# Values estimated by a neural network for real and hypothetical materials (not calculations)

With ML-r2SCAN with hybrid band edges, we obtain for an a-Ta$_{0.6}$Mg$_{0.4}$O$_{1.9}$/InAs stack (remark: a learned potential made the glass; this method failed a lab check) an electron barrier of 3.11 eV. Calculations on an a-Lu$_{0.6}$Hf$_{0.4}$O$_{1.24}$N$_{0.31}$/Ge$_7$Sn stack with ML-r2SCAN with hybrid band edges (remark: a learned potential made the glass; this method failed a lab check) yield an electron barrier of 2.81 eV. Calculations on amorphous Mg0.8Hf0.2O1.2 on 4H-SiC with ML-r2SCAN with hybrid band edges (remark: a learned potential made the glass; this method failed a lab check) yield an electron barrier of 0.18 eV. Calculations on an a-LaScO$_3$/single-layer WSe$_2$ stack with ML-r2SCAN with hybrid band edges (remark: a learned potential made the glass; this method failed a lab check) yield an electron barrier of 2.88 eV. Calculations on an a-P$_{0.8}$Ti$_{0.2}$O$_{2.4}$/single-layer MoS$_2$ stack with ML-r2SCAN with hybrid band edges (remark: a learned potential made the glass; this method failed a lab check) yield an electron barrier of 1.20 eV. With ML-r2SCAN with hybrid band edges, we obtain for an a-Si$_{0.9}$B$_{0.1}$O$_{1.95}$/single-layer MoS$_2$ stack (remark: a learned potential made the glass; this method failed a lab check) an electron barrier of 3.33 eV. Calculations on amorphous Hf0.6Sm0.4O1.31N0.33 on 4H-SiC with ML-r2SCAN with hybrid band edges (remark: a learned potential made the glass; this method failed a lab check; 4f levels left out) yield an electron barrier of 0.20 eV. With ML-r2SCAN with hybrid band edges, we obtain for an a-Ge$_{0.6}$Al$_{0.4}$O$_{1.1}$N$_{0.47}$/GaN stack (remark: a learned potential made the glass; this method failed a lab check) an electron barrier of 1.24 eV. With ML-r2SCAN with hybrid band edges, we obtain for amorphous Ti0.5Si0.5O1.45N0.36 on InGaP2 (remark: a learned potential made the glass; this method failed a lab check) an electron barrier of 1.32 eV. With ML-r2SCAN with hybrid band edges, we obtain for amorphous Zn2Mg2O5 on 4H-SiC (remark: a learned potential made the glass; this method failed a lab check) an electron barrier of -1.12 eV. Calculations on an a-Zr$_{0.6}$Si$_{0.4}$O$_{1.22}$N$_{0.52}$/single-layer MoS$_2$ stack with ML-r2SCAN with hybrid band edges (remark: a learned potential made the glass; this method failed a lab check) yield an electron barrier of 1.61 eV. Calculations on an a-BNbSe$_4$/InAlAs$_2$ stack with ML-r2SCAN with hybrid band edges (remark: a learned potential made the glass; this method failed a lab check) yield an electron barrier of 1.04 eV. Calculations on an a-Hf$_{0.9}$Zn$_{0.1}$O$_{1.9}$/single-layer WSe$_2$ stack with ML-r2SCAN with hybrid band edges (remark: a learned potential made the glass; this method failed a lab check) yield an electron barrier of 1.52 eV. With ML-r2SCAN with hybrid band edges, we obtain for an a-Nd$_{0.6}$Zr$_{0.4}$O$_{1.46}$N$_{0.16}$/GaN stack (remark: a learned potential made the glass; this method failed a lab check; 4f levels left out) an electron barrier of 1.42 eV. Calculations on amorphous Pr0.6Hf0.4O1.7 on SiGe with ML-r2SCAN with hybrid band edges (remark: a learned potential made the glass; this method failed a lab check; 4f levels left out) yield an electron barrier of 2.20 eV. With ML-r2SCAN with hybrid band edges, we obtain for amorphous Mg2Sc2Se5 on 4H-SiC (remark: a learned potential made the glass; this method failed a lab check) an electron barrier of 0.25 eV. Calculations on an a-La$_{0.7}$B$_{0.3}$O$_{1.5}$/single-layer WSe$_2$ stack with ML-r2SCAN with hybrid band edges (remark: a learned potential made the glass; this method failed a lab check) yield an electron barrier of 3.08 eV. Calculations on an a-Zr$_{0.7}$Ca$_{0.3}$O$_{1.7}$/Si stack with ML-r2SCAN with hybrid band edges (remark: a learned potential made the glass; this method failed a lab check) yield an electron barrier of 1.43 eV. With ML-r2SCAN with hybrid band edges, we obtain for an a-Hf$_{0.9}$La$_{0.1}$O$_{1.95}$/single-layer MoS$_2$ stack (remark: a learned potential made the glass; this method failed a lab check) an electron barrier of 2.61 eV. With ML-r2SCAN with hybrid band edges, we obtain for an a-In$_{0.7}$Ta$_{0.3}$O$_{1.8}$/GaN stack (remark: a learned potential made the glass; this method failed a lab check) an electron barrier of -0.50 eV. Calculations on amorphous Nb2O5 on GaSb with ML-r2SCAN with hybrid band edges (remark: a learned potential made the glass; this method failed a lab check) yield an electron barrier of 0.67 eV. With ML-r2SCAN with hybrid band edges, we obtain for amorphous Nd2O3 on 4H-SiC (remark: a learned potential made the glass; this method failed a lab check; 4f levels left out) an electron barrier of -0.34 eV. Calculations on an a-Ca$_{0.6}$Mg$_{0.4}$O/GaN stack with ML-r2SCAN with hybrid band edges (remark: a learned potential made the glass; this method failed a lab check) yield an electron barrier of 1.02 eV. Calculations on amorphous Ti0.9Dy0.1O1.95 on InSb with ML-r2SCAN with hybrid band edges (remark: a learned potential made the glass; this method failed a lab check; 4f levels left out) yield an electron barrier of 1.79 eV. With ML-r2SCAN with hybrid band edges, we obtain for an a-Si$_{0.9}$Sc$_{0.1}$O$_{0.43}$P$_{1.01}$/GaN stack (remark: a learned potential made the glass; this method failed a lab check) an electron barrier of 1.38 eV. With ML-r2SCAN with hybrid band edges, we obtain for an a-Hf$_{0.6}$Zr$_{0.4}$O$_2$/single-layer MoSe$_2$ stack (remark: a learned potential made the glass; this method failed a lab check) an electron barrier of 1.68 eV. Calculations on amorphous Y0.7Zr0.3O1.65 on Ge with ML-r2SCAN with hybrid band edges (remark: a learned potential made the glass; this method failed a lab check) yield an electron barrier of 2.52 eV. Calculations on an a-Be$_{0.6}$Tm$_{0.4}$O$_{1.2}$/4H-SiC stack with ML-r2SCAN with hybrid band edges (remark: a learned potential made the glass; this method failed a lab check; 4f levels left out) yield an electron barrier of 1.05 eV. With ML-r2SCAN with hybrid band edges, we obtain for an a-BHoO3/4H-SiC stack (remark: a learned potential made the glass; this method failed a lab check; 4f levels left out) an electron barrier of 1.37 eV. Calculations on an a-Dy$_{0.7}$Al$_{0.3}$O$_{1.5}$/single-layer WS$_2$ stack with ML-r2SCAN with hybrid band edges (remark: a learned potential made the glass; this method failed a lab check; 4f levels left out) yield an electron barrier of 2.96 eV. With ML-r2SCAN with hybrid band edges, we obtain for an a-La$_{0.8}$Ga$_{0.2}$O$_{1.5}$/3C-SiC stack (remark: a learned potential made the glass; this method failed a lab check) an electron barrier of 2.77 eV. With ML-r2SCAN with hybrid band edges, we obtain for an a-YO$_{1.09}$N$_{0.27}$/single-layer MoS$_2$ stack (remark: a learned potential made the glass; this method failed a lab check) an electron barrier of 2.76 eV.